All results below come from a machine-learned surrogate that estimates what the named method would give; none is a calculation or measurement. Some random noise has been added.

If ML-estimated DFT-r2SCAN is used for In substituting for Si sitting between the a-Zr₀.₇La₀.₃O₁.₈₅ film and the Si (100) surface (remark: an idealized interface; a learned potential made the glass), the resulting interfacial segregation energy (energy at the preferred interface site, taking the semiconductor interior as zero) is -0.14 eV.
Method: ML-estimated DFT-r2SCAN; property: interfacial segregation energy; structure: one Te atom in place of a host Si atom placed at the Er₂Pt-on-Si (100) interface (remark: an idealized interface); value: about -2.5 eV.
The ML-estimated DFT-r2SCAN data give the interface segregation energy (referenced to the dopant inside the semiconductor, negative if the best interface site attracts it) for one Ag atom in an interstitial position at the interface that Si (100) forms with HfB₂ (AlB2 type) (remark: an idealized interface) as -1.61 eV.
If you need the interfacial segregation energy for an interstitial Ta atom at the interface that Si (100) forms with Rh₂Sb (relaxed from COD 7222905) (remark: an idealized interface), ML-estimated DFT-r2SCAN gives -2.7 eV.
Applied to P substituting for Si located at the Si (110)/Al boundary (remark: an idealized interface), ML-estimated DFT-r2SCAN gives the interface segregation energy (referenced to the dopant inside the semiconductor, negative if the best interface site attracts it) as about -1.14 eV.
